Surrogate-model predictions

Compound & Symmetry & Case & Functional & Result \\
\hline
GaN & P63mc & +2 state of Te on interstitial sites, wurtzite & surrogate r2SCAN & migration energy 1.2 eV \\
SiC & P63mc & vacancy-mediated Sn_C (V_C partner) in charge state 0, 4H & estimated HSE06 & migration barrier 4.86 eV \\